Within ML-r2SCAN meta-GGA, LuGaGeRh (P42/mmc) is found to have a predicted energy gap of 0.00 eV. Within ML-r2SCAN meta-GGA, Na2CN2 (C2/m) is found to have a predicted energy gap of 3.74 eV. Rb<sub>2</sub>MgBeAs<sub>2</sub> (P-4m2) was studied in ML-r²SCAN+rVV10, where its predicted energy gap equals 1.45 eV. Within ML-r2SCAN meta-GGA, Lu<sub>4</sub>N<sub>2</sub>Te<sub>3</sub> (C2/m) is found to have a predicted energy gap of 0.97 eV. Cu<sub>2</sub>MgAsSe<sub>4</sub> (I-42m) was studied in ML-r2SCAN meta-GGA, where its predicted energy gap equals 0.00 eV. Within ML-r2SCAN meta-GGA, TbCoIn<sub>5</sub> (P4/mmm) (remark: 4f levels left out) is found to have a predicted energy gap of 0.00 eV. Within ML-r2SCAN meta-GGA, GaHg<sub>3</sub>Ru<sub>2</sub>Au<sub>3</sub> (Cm) is found to have a predicted energy gap of 0.00 eV. Within ML-r2SCAN meta-GGA, ZrMnBr (P-3m1) is found to have a predicted energy gap of 0.00 eV.